Crystal, Space group, Case, Method, Remark, Result
La7Zn4Si7Pt13Rh3, "P-31m, no. 162", -, ML-r²SCAN, -, electrical resistivity at 300 K 59 uOhm cm
ZnS1−xSex (x = 0.8125)/InxGa1−xP (x = 0.375) (substrate: GaAs(001)), -, -, ML-HSE06+SOC, this method failed a lab check, ΔEc (In0.375Ga0.625P relative to ZnS0.1875Se0.8125) 0.07 eV
Rb2ZnSiO4(010), "Pc, no. 7", -, an ML model of the study of adsorption in HSE06 (starting from r²SCAN's structures), -, adsorption energy E_ads of NH3 calculated with the HSE06 hybrid functional -0.78 eV
Sc3AsS2, Immm, (010) surface, ML-r²SCAN, -, workfunction 2.96 eV
BaTiO3/NaTa0.75Nb0.25O3 on KTa0.5Nb0.5O3(001), -, -, an ML model of a dielectric-dependent hybrid+SOC, this method failed a lab check, ΔEc (NaTa0.75Nb0.25O3 relative to BaTiO3) 0.24 eV
Sr2MnLi2N, Cmmm, (150) surface, ML-r²SCAN, -, surface energy σ 0.52 J m⁻²
Li8Sb2Te, "Immm, no. 71", -, ML-HSE06, -, predicted Eg 1.42 eV
Na2Co2Se3(321), "I213, no. 199", -, ML-r²SCAN+rVV10, -, surface energy σ 0.54 J m⁻²